ML-HSE06 hybrid DFT gives Co15O35Ta2V3 (space group R3m) an electronic contribution to the dielectric constant of 5.71.
ML-r2SCAN+rVV10 with HSE06 band edges gives a Ga2Se3 (010) (Cc)/Ba3TiS5 (001) (I4/mcm) heterostructure a valence-band edge of Ga2Se3 above that of Ba3TiS5 of -0.23 eV.